crystal & space group & case & theory & remark & result \\
\hline
Ba$_{7}$I$_{2}$F$_{12}$ & P$\bar{3}$m1, No. 164 & - & ML-r2SCAN meta-GGA & - & average lattice thermal conductivity κ$_{L}$ at 300 K without isotope scattering (Boltzmann transport equation, r2SCAN) 1.37 W m-1 K-1 \\
ML TiS$_{3}$ in contact with TaSe$_{2}$ & - & - & ML-r2SCAN+rVV10 & - & ideal work of separation (unrelaxed) 0.29 J/m² \\
Ca$_{3}$Al$_{11}$ & Immm, No. 71 & - & ML-r2SCAN meta-GGA & - & enthalpy of formation -0.21 eV atom⁻¹ \\
ThCr2Si2-type TbIr2Si2 & - & (103)-oriented surface & ML-r2SCAN meta-GGA & - & electron work function 4.32 eV \\
MgZr2Sc2SnWN8 & C2/c & - & ML-r2SCAN meta-GGA & - & estimated VBM–CBM gap 0.09 eV \\
PtGe$_{4}$(210) surface & P4/nbm, No. 125 & - & ML-r2SCAN meta-GGA & - & surface energy per unit area 0.65 J/m² \\
ML WSSe (Se side down) in contact with In(101) & - & - & ML-r2SCAN+rVV10 with HSE06 band edges & this method failed a lab check & n-type Schottky barrier 0.70 eV \\
Ga$_{6}$Fe$_{2}$Pd$_{23}$Pt$_{2}$ & C2/m, No. 12 & - & ML-r2SCAN meta-GGA & - & plasma frequency 3.20 eV \\
LaGa$_{6}$Ni$_{3}$PtRh$_{2}$ & Pmmm, No. 47 & - & ML-r2SCAN meta-GGA & - & plasma frequency 4.21 eV \\
In$_{0.8125}$Al$_{0.1875}$As$_{0.8125}$Sb$_{0.1875}$/InP$_{1-x}$Sb$_{x}$ (x = 0.3125) interface (substrate: InP(001)) & - & - & ML-HSE06 + SOC & this method failed a lab check & E$_{c}$(second layer) - E$_{c}$(first layer) 0.12 eV \\
SrPt$_{3}$Al$_{9}$ & R32, No. 155 & - & ML-r2SCAN meta-GGA & - & compression modulus 116 GPa \\
K3YSi2O7 & P63/mcm & at 300 K & ML-r2SCAN meta-GGA & - & isotopically pure lattice thermal conductivity 1.53 W m-1 K-1 \\
Zn$_{4}$In$_{2}$Co$_{2}$Ag$_{2}$S$_{11}$ & Pmn2$_{1}$, No. 31 & - & ML-r2SCAN meta-GGA & - & compression modulus 68 GPa \\
Cu(001)–CaF$_{2}$(110) interface & - & - & ML-r2SCAN+rVV10 & this method failed a lab check & reversible work per unit area to separate the interface into two free surfaces 0.53 J/m² \\
amorphous 55Nb$_{2}$O$_{5}$–29.5SnO$_{2}$–15.5GeO$_{2}$ (mol%) & - & - & ML-r2SCAN+rVV10 & a learned potential made the glass & material density 4.55 g/cm^3 \\
lanthanum gallium garnet & Ia$\bar{3}$d, No. 230 & substitutional Mg on the Ga site (MgGa) & an ML model of the study of a defect (r2SCAN, against HSE06's band edges) & further charges may be stable & defect formation energy for a midgap Fermi level, minimized over the allowed atomic chemical potentials 0.10 eV \\
In$_{x}$Ga$_{1-x}$As (x = 0.5)/In$_{x}$Ga$_{1-x}$As (x = 0.4375) interface (substrate: InP(001)) & - & - & ML-HSE06 + SOC & this method failed a lab check & E$_{c}$(second layer) - E$_{c}$(first layer) 0.00 eV \\
V$_{2}$P$_{2}$Se$_{5}$O$_{5}$ & P321, No. 150 & - & ML-r2SCAN+rVV10 & without LO-TO splitting & highest phonon wavenumber at q = 0 (without LO–TO splitting) 1139 cm⁻¹ \\
ordered Mg$_{0.5}$Cd$_{0.5}$SnAs$_{2}$ & I$\bar{4}$, No. 82 & substitutional Li on the Mg site (LiMg) & ML-HSE06 hybrid DFT & further charges may be stable & (0/-) acceptor level above the valence band 0.01 eV \\
Pd$_{4}$ScGe(114) surface & Pnma, No. 62 & - & ML-r2SCAN meta-GGA & - & H adsorption energy (r2SCAN) -0.67 eV \\
Ga$_{9}$Co$_{9}$SiGe$_{2}$ & R$\bar{3}$m, No. 166 & - & ML-r2SCAN meta-GGA & - & estimated VBM–CBM gap 0.00 eV \\
β-AlGaO3/β-Al1.5Ga0.5O3 on β-Al0.25In0.5Ga1.25O3(−201) & - & - & an ML model of a dielectric-dependent hybrid + SOC & this method failed a lab check & E$_{v}$(first layer) - E$_{v}$(second layer) 0.19 eV \\
Na$_{3}$In$_{2}$(TaS$_{4}$)$_{3}$ & C2/c, No. 15 & - & ML-r2SCAN meta-GGA & - & m$_{e}$* 1.73 m_e \\
Si$_{1-x}$Ge$_{x}$ (x = 0.5625)/In$_{x}$Ga$_{1-x}$P (x = 0.5625) interface (substrate: Si$_{0.5}$Ge$_{0.5}$(001)) & - & - & ML-HSE06 + SOC & this method failed a lab check & E$_{c}$(second layer) - E$_{c}$(first layer) 0.17 eV \\
MnCu$_{2}$(As$_{2}$O$_{7}$)$_{2}$ & P$\bar{1}$, No. 2 & - & ML-r2SCAN meta-GGA & - & enthalpy of formation -1.26 eV atom⁻¹ \\
Bi$_{2}$HgSe$_{4}$(0001) surface & R$\bar{3}$m, No. 166 & - & ML-r2SCAN meta-GGA & - & surface energy per unit area 0.05 J/m² \\
Sr$_{2}$Ni$_{2}$PtC$_{2}$ & Immm, No. 71 & - & ML-r2SCAN meta-GGA & - & intrinsic resistivity at 300 K 16.2 uOhm cm \\
Ru(0001) (P6$_{3}$/mmc)/CaS(100) (Fm$\bar{3}$m) Schottky contact, fit 2 & - & - & ML-r2SCAN+rVV10 with HSE06 band edges & this method failed a lab check & n-type Schottky barrier 0.65 eV \\
Zr$_{2}$Si contact to β-Ga$_{2}$O$_{3}$(100) & - & - & ML-r2SCAN meta-GGA & - & interfacial energy per unit area (γ$_{int}$) -2.93 J/m² \\
a-Ag$_{19}$Sb$_{13}$Zr$_{13}$Se$_{55}$ & - & - & ML-r2SCAN+rVV10 & a learned potential made the glass & material density 5.98 g/cm^3 \\
K$_{2}$NiPdCl$_{6}$ & Fm$\bar{3}$m, No. 225 & - & ML-r2SCAN+U & - & estimated VBM–CBM gap 1.07 eV \\
ZnO$_{2}$F$_{2}$(001) surface & P$\bar{1}$, No. 2 & - & ML-r2SCAN+rVV10 & - & E$_{vac}$ − E$_{VBM}$ 6.81 eV \\